{"formula": "amorphous B65Te24Y11 oxide", "xc": "ML-r²SCAN+rVV10", "remark": "a learned potential made the glass", "density [g/cc]": 3.6}
{"formula": "Zr₅Cs₄O₁₂", "sg": "No. 194", "xc": "ML-r²SCAN and r²SCAN+rVV10", "total (electronic + ionic) dielectric constant": 14}
{"formula": "a-Se₀.₅₃Ge₀.₂₉As₀.₁₁Te₀.₀₇", "xc": "ML-r²SCAN+rVV10", "remark": "a learned potential made the glass", "density [g/cc]": 4.4}
{"formula": "AlₓGa₁₋ₓP (x = 0.8125)/AlₓGa₁₋ₓAs (x = 0.1875) interface (substrate: GaAs(001))", "xc": "ML-HSE06 with spin–orbit coupling", "remark": "this method failed a lab check", "conduction band offset E_c(Al₀.₁₈₇₅Ga₀.₈₁₂₅As) − E_c(Al₀.₈₁₂₅Ga₀.₁₈₇₅P) [eV]": 0.4}